| Formula | Symmetry | Case | Method | Remark | Result |
|---|---|---|---|---|---|
| AlHMo2O7Si | P-1, triclinic | (101)-oriented surface | ML-DFT (r2SCAN) | - | surface energy per unit area 1.5 J/m^2 |
| amorphous Ca87Ni7Hf6 | - | - | ML-DFT (r2SCAN) | a learned potential made the glass | formation energy 0.1 eV per atom |
| KRbS | P4/nmm, tetragonal | - | ML-r2SCAN+rVV10 | - | hole mass 3 mₑ |
| BrHg2N | P63/mmc, hexagonal | Br interstitial | ML-hybrid DFT (HSE06) | further charges may be stable | donor level (+1/0) above Ev 1.1 eV |
| SiO2(001) (P41212) on top of M-GdNbO4(010) | - | - | ML-r2SCAN+rVV10 | this method failed a lab check | W_sep 2.3 J/m^2 |
| Bi(0001) coating on Ti-terminated CaTiO3(010) | - | - | ML-r2SCAN+rVV10 with HSE06 band edges | - | n-type Schottky barrier 0.8 eV |
| amorphous BAlZnOx (B:Al:Zn = 69:20:11) | - | - | ML-r2SCAN+rVV10 | a learned potential made the glass | dens. 2.4 g/cm^3 |
| PuRb2S4Sc | P2/m, monoclinic | - | ML-r2SCAN+rVV10 | - | average electron effective mass 10 mₑ |